Rough figures, taken from calculations and perturbed at random

approximate HSE06 predicts that Zn at a site normally held by Ga with one Be atom in an interstitial position as its nearest neighbour in wurtzite GaN in P63mc has a binding energy in the neutral charge state of 3.91 eV.